Estimated by a model fitted to DFT

* RuIn₃(001) (P4₂/mnm) deposited on HfO₂(001) (Pbca): ML-r2SCAN+rVV10 ideal work of separation (W_sep) 0.9 J m-2
* Sn(110) (I4₁/amd) deposited on BaAg₅(10-10) (P6/mmm): ML-r2SCAN+rVV10 ideal work of separation (W_sep) 1.5 J m-2
* Fe₃Al₂Si₄(001) (Cmcm) deposited on MgCl₂(0001) (P-3m1): ML-r2SCAN+rVV10 (remark: this method failed a lab check: work of separation) ideal work of separation (W_sep) 0.4 J m-2
* Fm-3m Co2MnSn(110) on I-42m Cu2CdSiTe4(001): ML-r2SCAN+rVV10 (remark: this method failed a lab check: work of separation) ideal work of separation (W_sep) 1.2 J m-2